Predictions of a model fitted to DFT for possibly hypothetical materials (not calculations):

Q: What does ML-hybrid DFT (HSE06) give for a missing indium atom in tetragonal In2GeSe (I-42d) (remark: further charges may be stable)?
A: The (+/0) level relative to the valence band maximum is 0.34 eV.

Task: estimate the ML-hybrid DFT (HSE06) result for niobium at the zirconium position in trigonal zirconium(IV) selenide (ZrSe2) (P-3m1) (remark: further charges may be stable).
Answer: (+/0) level relative to the valence band maximum 0.48 eV

Q: What does ML-DD-RSH-CAM give for Si on Al's site in AgAlO2 (R-3m) (remark: further charges may be stable)?
A: The (+/0) level relative to the valence band maximum is 3.42 eV.

Q: What does ML-hybrid DFT (HSE06) give for tellurium on the indium site in monoclinic BiIn3Te6 (Cm) (remark: further charges may be stable)?
A: The (+/0) level relative to the valence band maximum is 0.47 eV.

Task: estimate the ML-hybrid DFT (HSE06) result for a native cesium interstitial in monoclinic Cs2Na4S3 (C2/m) (remark: further charges may be stable).
Answer: (+/0) level relative to the valence band maximum 3.23 eV

Task: estimate the ML-r2SCAN with HSE06 band edges result for interstitial H in CeO2 (Fm-3m) (remark: further charges may be stable).
Answer: (+/0) level relative to the valence band maximum 2.96 eV

Task: estimate the ML-r2SCAN with HSE06 band edges result for strontium on the osmium site in monoclinic Sr2DyOsO6 (C2/m) (remark: further charges may be stable; 4f levels left out).
Answer: (+/0) level relative to the valence band maximum 0.59 eV

Task: estimate the ML-r2SCAN with HSE06 band edges result for chlorine at the oxygen position in trigonal ordered Mg0.5Zn0.5O (P3m1) (remark: further charges may be stable).
Answer: (+/0) level relative to the valence band maximum 3.48 eV

Q: What does ML-r2SCAN+rVV10 with HSE06 band edges give for germanium at the phosphorus position in orthorhombic Be2In5P5 (Pnma) (remark: further charges may be stable)?
A: The (+/0) level relative to the valence band maximum is 0.01 eV.

Task: estimate the ML-r2SCAN with HSE06 band edges result for nitrogen at the oxygen position in monoclinic Sc2Si4O11 (C2/c) (remark: further charges may be stable).
Answer: (+/0) level relative to the valence band maximum 1.33 eV

Q: What does ML-r2SCAN with HSE06 band edges give for the hydrogen interstitial in monoclinic lithium rubidium molybdate (RbLiMoO4) (Cc) (remark: further charges may be stable)?
A: The (+/0) level relative to the valence band maximum is 4.08 eV.

Task: estimate the ML-hybrid DFT (HSE06) result for zinc at the lithium position in orthorhombic LiTa3O8 (Cmcm) (remark: further charges may be stable).
Answer: (+/0) level relative to the valence band maximum 4.58 eV

Task: estimate the ML-hybrid DFT (HSE06) result for boron at the oxygen position in monoclinic sodium zinc orthophosphate (NaZnPO4) (P21/c) (remark: further charges may be stable).
Answer: (+/0) level relative to the valence band maximum 2.93 eV

Task: estimate the ML-r2SCAN with HSE06 band edges result for Ti vacancy in Ca2TiO4 (P4322) (remark: further charges may be stable).
Answer: (+/0) level relative to the valence band maximum 1.31 eV

Task: estimate the ML-DD-RSH-CAM result for F on Se's site in Ca5SePo4 (C2/m) (remark: further charges may be stable).
Answer: (+/0) level relative to the valence band maximum 1.95 eV

Q: What does ML-hybrid DFT (HSE06) give for interstitial Te in MgBeTe2 (P-1) (remark: further charges may be stable)?
A: The (+/0) level relative to the valence band maximum is 0.37 eV.

Task: estimate the ML-DD-RSH-CAM result for fluorine at the oxygen position in alpha-La2W2O9 (remark: further charges may be stable).
Answer: (+/0) level relative to the valence band maximum 4.46 eV

Task: estimate the ML-hybrid DFT (HSE06) result for Ca on Na's site in NaPrTe2 (Fd-3m) (remark: further charges may be stable; 4f levels left out).
Answer: (+/0) level relative to the valence band maximum 1.58 eV

Task: estimate the ML-hybrid DFT (HSE06) result for the hydrogen interstitial in monoclinic Cu2CdSnSe3S (Cm) (remark: further charges may be stable).
Answer: (+/0) level relative to the valence band maximum 0.73 eV

Task: estimate the ML-r2SCAN with HSE06 band edges result for silicon at the aluminum position in tetragonal aluminium arsenide (AlAs) (P42/mnm) (remark: further charges may be stable).
Answer: (+/0) level relative to the valence band maximum 1.93 eV

Task: estimate the ML-r2SCAN with HSE06 band edges result for a missing selenium atom in monoclinic In2TiSe5 (C2/m) (remark: further charges may be stable).
Answer: (+/0) level relative to the valence band maximum 0.83 eV

Q: What does ML-r2SCAN+rVV10 with HSE06 band edges give for indium on the tellurium site in tetragonal NaInTe2 (I-42d) (remark: further charges may be stable)?
A: The (+/0) level relative to the valence band maximum is 1.11 eV.

Task: estimate the ML-DD-RSH-CAM result for indium on the arsenic site in triclinic K3InAs2 (P-1) (remark: further charges may be stable).
Answer: (+/0) level relative to the valence band maximum 0.53 eV

Q: What does ML-r2SCAN with HSE06 band edges give for cobalt at the magnesium position in alpha-anhydrous magnesium sulfate (remark: further charges may be stable)?
A: The (+/0) level relative to the valence band maximum is 1.41 eV.